These calculated values have been blurred a little, so none is exact

Q: What does approximate HSE06 give for the tin–oxygen complex (Sn$_\text{Ge}$–O$_\text{i}$) in zincblende Si$_{0.5}$Ge$_{0.5}$ (chemically ordered alloy) (remark: Sn_Ge–O_i(0) can rearrange into a lower defect; Sn_Ge(0) can rearrange into a lower defect)?
A: The binding energy (positive if they attract) (Sn_Ge(0) + O_i(0) → Sn_Ge–O_i(0)) is 0.02 eV.

Task: estimate the approximate HSE06 result for the zinc–vacancy complex (Zn$_\text{Ga}$–V$_\text{O}$) in indium gallium zinc oxide (InGaZnO$_4$) (space group P2/m, No. 10) (chemically ordered alloy).
Answer: binding energy (positive if they attract) (Fermi level at the conduction band's bottom) 0.19 eV

Task: estimate the approximate r²SCAN result for vacancy-assisted diffusion of substitutional gallium on titanium sites in rutile TiO$_2$ (5- charge state) (remark: The guest and the vacancy have formal charges of one sign, so they may repel, and be kept together only by the definition).
Answer: migration barrier (within the (0 0 1) plane) 1.7 eV

Task: estimate the approximate HSE06 result for tantalum diffusing interstitially in zincblende BAs (neutral charge state, unpaired electrons: 1).
Answer: migration barrier (in all three dimensions) 3.48 eV